{"formula": "ZrNbB3", "sg": "Cmcm, no. 63", "xc": "ML-DFT (PBEsol)", "resistivity at 300 K [μΩ cm]": 9}
{"formula": "Cu2MnZn", "sg": "Fm-3m, no. 225", "xc": "ML-DFT (PBEsol)", "resistivity at 300 K [μΩ cm]": 7}
{"formula": "Hf3Cu20Ag3Sb12", "sg": "Imm2, no. 44", "xc": "ML-PBEsol + spin-orbit coupling", "resistivity at 300 K [μΩ cm]": 52}
{"formula": "CuIn2Se4", "sg": "Fd-3m, no. 227", "xc": "ML-DFT (r2SCAN)", "resistivity at 300 K [μΩ cm]": 72}
{"formula": "PdPtGa", "sg": "Cmcm, no. 63", "xc": "ML-DFT (r2SCAN)", "resistivity at 300 K [μΩ cm]": 9}
{"formula": "NdPd2Zn", "sg": "Pmma, no. 51", "xc": "ML-DFT (r2SCAN)", "resistivity at 300 K [μΩ cm]": 25}
{"formula": "Y2HfTaPt4", "sg": "P4/mmm, no. 123", "xc": "ML-DFT (r2SCAN)", "resistivity at 300 K [μΩ cm]": 38}
{"formula": "Hf2Co3Zn2", "sg": "C2/m", "xc": "ML-DFT (r2SCAN)", "resistivity at 300 K [μΩ cm]": 35}
{"formula": "Ta4N5", "sg": "I4/m", "xc": "ML-DFT (PBEsol)", "resistivity at 300 K [μΩ cm]": 43}
{"formula": "YNb6Ge6", "sg": "P6/mmm, no. 191", "xc": "ML-DFT (PBEsol)", "resistivity at 300 K [μΩ cm]": 50}
{"formula": "CaAl4Pd", "sg": "P-6m2", "xc": "ML-DFT (r2SCAN)", "resistivity at 300 K [μΩ cm]": 18}
{"formula": "NaPaCu4Sb3", "sg": "P-4, no. 81", "xc": "ML-PBEsol + spin-orbit coupling", "resistivity at 300 K [μΩ cm]": 81}
{"formula": "IrPt5", "sg": "P4/mmm", "xc": "ML-DFT (PBEsol)", "resistivity at 300 K [μΩ cm]": 14}
{"formula": "V7CrIn3Co6Ir5", "sg": "P4mm, no. 99", "xc": "ML-DFT (r2SCAN)", "resistivity at 300 K [μΩ cm]": 59}
{"formula": "MgCuSb2Ir4Pd6", "sg": "P4/mmm, no. 123", "xc": "ML-DFT (PBEsol)", "resistivity at 300 K [μΩ cm]": 23}
{"formula": "BaAg4Ta6", "sg": "P-6m2, no. 187", "xc": "ML-DFT (PBEsol)", "resistivity at 300 K [μΩ cm]": 50}
{"formula": "SrTiSi2Pd12", "sg": "C2/m, no. 12", "xc": "ML-DFT (PBEsol)", "resistivity at 300 K [μΩ cm]": 22}
{"formula": "YMgRh2Si2", "sg": "P-3m1, no. 164", "xc": "ML-DFT (r2SCAN)", "resistivity at 300 K [μΩ cm]": 18}
{"formula": "Zr2CoP2", "sg": "P63/mmc, no. 194", "xc": "ML-DFT (r2SCAN)", "resistivity at 300 K [μΩ cm]": 42}
{"formula": "CoNi2B6", "sg": "Immm, no. 71", "xc": "ML-DFT (PBEsol)", "resistivity at 300 K [μΩ cm]": 21}
{"formula": "ZrFe", "sg": "Pm-3m, no. 221", "xc": "ML-DFT (r2SCAN)", "resistivity at 300 K [μΩ cm]": 10}
{"formula": "Al2Tc6AgPt4W4", "sg": "Pmmm, no. 47", "xc": "ML-DFT (r2SCAN)", "resistivity at 300 K [μΩ cm]": 27}
{"formula": "LuOB", "sg": "Cmcm, no. 63", "xc": "ML-DFT (r2SCAN)", "resistivity at 300 K [μΩ cm]": 23}
{"formula": "SrAu4Zn2", "sg": "I4/mmm, no. 139", "xc": "ML-DFT (r2SCAN)", "resistivity at 300 K [μΩ cm]": 19}
{"formula": "Ti3Co2C4", "sg": "R-3m, no. 166", "xc": "ML-DFT (r2SCAN)", "resistivity at 300 K [μΩ cm]": 48}
{"formula": "FeV2N3", "sg": "R-3m", "xc": "ML-DFT (r2SCAN)", "resistivity at 300 K [μΩ cm]": 43}
{"formula": "NpIr3", "sg": "Pm-3m, no. 221", "xc": "ML-DFT (PBEsol)", "resistivity at 300 K [μΩ cm]": 14}
{"formula": "Ti6Co2Ni3Ir4", "sg": "Cmcm", "xc": "ML-DFT (r2SCAN)", "resistivity at 300 K [μΩ cm]": 51}
{"formula": "RbCeFeS3", "sg": "Cmcm, no. 63", "xc": "ML-PBEsol + spin-orbit coupling", "resistivity at 300 K [μΩ cm]": 111}
{"formula": "strontium digallide", "sg": "I41/amd, no. 141", "xc": "ML-DFT (r2SCAN)", "resistivity at 300 K [μΩ cm]": 42}
{"formula": "CaAgZn", "sg": "R-3m", "xc": "ML-DFT (r2SCAN)", "resistivity at 300 K [μΩ cm]": 16}
{"formula": "ZrFe2Pd8", "sg": "C2/m, no. 12", "xc": "ML-DFT (r2SCAN)", "resistivity at 300 K [μΩ cm]": 25}